crystal	symmetry	case	theory	remark	result
Pnma GdScO3(001) on P-3m1 BaMg2As2(10-11)	-	-	ML-r2SCAN+rVV10 with HSE06 band edges	4f levels left out	valence offset (film less substrate) -2.45 eV
GaCdAsO	No. 160	Cd–Ga exchange defect, charge: 0	ML-DFT (r2SCAN)	-	energy to exchange two nearby atoms 1.27 eV
copper cadmium platinum oxide (Cu2CdPtO4)	No. 65	-	ML-r2SCAN+U	-	estimated band gap 0.79 eV
Fm-3m NiO(100) on P-4m2 InGaAs2(100) [zincblende (110)], fit 2	-	-	ML-r2SCAN+rVV10	this method failed a lab check	work of separation 0.70 J/m²